Machine-learning estimates, not calculations

[ML-estimated HSE06] SiGe, ordered as zinc blende (the real alloy is random), Ga-on-Si substitution as a nearest neighbour of Sc occupying one Ge site (remark: shallow levels aren't counted): transition level above valence band (0/-1) = 0.17 eV
[estimated HSE06] zinc-blende ZnSe [F-43m], Ti on Zn's site next to a vacancy of Se (remark: shallow levels aren't counted): transition level for 0/-1 relative to the VBM = 2.24 eV
[ML-HSE06] polar orthorhombic HfO2 [Pca21], complex of a B atom occupying a Hf site and N in place of one O atom (remark: shallow levels aren't counted): ε(+3/+2) referenced to the valence band edge = 1.85 eV
[ML-predicted HSE06] anatase TiO2, P on O's site next to Si on Ti's site (remark: shallow levels aren't counted): thermodynamic +5/+3 level above the valence band = 2.67 eV
[ML-HSE06] α-Al2O3, Fe_Al-V_O complex (remark: shallow levels aren't counted): position of the +2/+1 level above the VBM = 2.54 eV
[surrogate HSE06] rock-salt MgO, single Fe atom replacing Mg immediately neighbouring Be substituting for Mg (remark: shallow levels aren't counted): transition level above valence band (+1/0) = 3.4 eV
[ML-HSE06] HfSiO4 [I41/amd], first-neighbour pair formed by the H interstitial and substitutional Ag on the Si site (remark: shallow levels aren't counted): -2/-4 level relative to the VBM = 6.2 eV
[estimated HSE06] wurtzite AlN, Si_Al-Sr_Al pair (remark: shallow levels aren't counted): +1/0 thermodynamic level (from VBM) = 0.87 eV
[ML-estimated HSE06] β-Ga2O3, C at a site normally held by O immediately neighbouring the Ge_Ga substitutional defect (remark: shallow levels aren't counted): ε(+5/+1) referenced to the valence band edge = 1.95 eV
[surrogate HSE06] cubic Sc2O3 [Ia-3], nearest-neighbour pair of one Si atom in place of a host O atom and Sr on the Sc sublattice (remark: shallow levels aren't counted): +1/-1 charge-state transition energy above the VBM = 3.34 eV
[estimated HSE06] alpha-SnO, Al in place of one Sn atom paired with a Ta atom occupying a Sn site (remark: shallow levels aren't counted): transition level above valence band (+2/+1) = 0.05 eV
[estimated HSE06] monoclinic ZrO2, nearest-neighbour pair of P occupying one Zr site and a single B atom replacing Zr (remark: shallow levels aren't counted): (0/-2) level measured from the valence band maximum = 4.23 eV
[ML-HSE06] zinc-blende GaAs, C-on-As substitution paired with Cl occupying one As site at nearest-neighbour distance (remark: shallow levels aren't counted): 0/-1 charge-state transition energy above the VBM = 1.21 eV
[ML-estimated HSE06] wurtzite GaN, nearest-neighbour configuration of an extra Li atom between lattice sites and the Cu-on-Ga substitution (remark: shallow levels aren't counted): E(0/-1) − E_VBM = 1.06 eV
[estimated HSE06 hybrid DFT] 4H-SiC [P63mc], vanadium (V, which isn't a vacancy) on Si's site next to interstitial Cl (remark: shallow levels aren't counted): (+/0) charge transition level above the VBM = 1.45 eV
[estimated HSE06 hybrid DFT] beta-N₄Si₃, nitrogen vacancy defect neighboring a vanadium interstitial defect (remark: shallow levels aren't counted): (1+/0) defect level above the top of the valence band = 2.56 eV
[estimated HSE06] quartz-type GeO2, F atom occupying an O site next to a Ti_Ge substitution (remark: shallow levels aren't counted): +1/-1 charge-state transition energy above the VBM = 4.29 eV
[ML-predicted HSE06] hexagonal La2O3 [P-3m1], O_i defect paired with Ag at a site normally held by La at nearest-neighbour distance (remark: shallow levels aren't counted): E(+1/0) − E_VBM = 0.85 eV
[surrogate HSE06] crystalline InGaZnO4, with Ga and Zn ordered in rows, As substituting for Zn and the As-on-Ga substitution on neighbouring sites (remark: shallow levels aren't counted): thermodynamic +3/+1 level above the valence band = 2.37 eV
[ML-estimated HSE06] cuprite Cu2O, complex of N substituting for O and the Mn interstitial at nearest-neighbour separation (remark: shallow levels aren't counted): ε(+1/0) − E_V = 1.54 eV
[ML-HSE06] molybdenite (MoS2) [P63/mmc], complex of magnesium on the molybdenum site and an extra, interstitial potassium atom (remark: shallow levels aren't counted): position of the 0/-1 level above the VBM = 0.19 eV
[estimated HSE06] bromellite (BeO), Si_Be substitutional defect and substitutional C on the O site on neighbouring sites (remark: shallow levels aren't counted): location of ε(+6/+5) above the valence band edge = 0.02 eV
[ML-HSE06] quartz (SiO2) [P3221], V_O vacancy beside Sn on the Si site (remark: shallow levels aren't counted): E(0/-1) − E_VBM = 6.23 eV
[estimated HSE06] diamond, complex of an Au_C substitution and S on the C site (remark: shallow levels aren't counted): +1/0 level relative to the VBM = 1.95 eV
[estimated HSE06] tetragonal SrTiO3, aluminum atom occupying a strontium site next to a N_O substitution (remark: shallow levels aren't counted): ε(+3/0) above the valence band maximum = 1.72 eV
[ML-estimated HSE06] bulk hexagonal BN, nearest-neighbor pair of a Li_i interstitial and zirconium in place of one boron atom (remark: shallow levels aren't counted): 0/-1 thermodynamic level (from VBM) = 5.45 eV
[ML-estimated HSE06] germanium, extra, interstitial Ni atom beside an O_Ge substitution (remark: shallow levels aren't counted): E(0/-1) − E_VBM = 0.58 eV
[ML-HSE06] silicon, Cu_i-Si_i pair (remark: shallow levels aren't counted): E(+1/0) − E_VBM = 0.46 eV